Approximate values from a learned model for possibly hypothetical materials (not simulated directly).

ML-r2SCAN+rVV10 gives Cl₁₂Pb₅Sn in C2/m a distance to the next valence band of 0.661 eV. ML-DFT (r2SCAN) predicts that BiF₇Ge in P2₁ has a volume of 13.8 Å³/atom.